These notes report only estimates from a machine-learned model of what the named methods would give, not calculations or measurements. Some random noise has been added.

Going by surrogate r²SCAN, the interfacial segregation energy (energy at the preferred interface site, taking the semiconductor interior as zero) for a single B interstitial where IrSn (relaxed from COD 1522618) meets Ge (100) (remark: an idealized interface) should be -2.5 eV.
Applied to Sn (white tin) on Si (110) with a single B interstitial at the interface (remark: an idealized interface), surrogate r²SCAN gives the segregation energy per dopant atom as -2.8 eV.
Property: segregation energy (minimum dopant energy over interface sites minus its energy within the semiconductor); system: K (bcc) on Si (100) with the Mn_i defect at the interface (remark: an idealized interface); surrogate r²SCAN value: about -1.2 eV.
According to surrogate r²SCAN, the segregation energy (negative when the best interface site is more stable than a site inside the semiconductor) for interstitial Al at the Si (100) face beneath a layer of a-Y0.6B0.4O1.5 (remark: an idealized interface; a learned potential made the glass) equals about -1.5 eV.
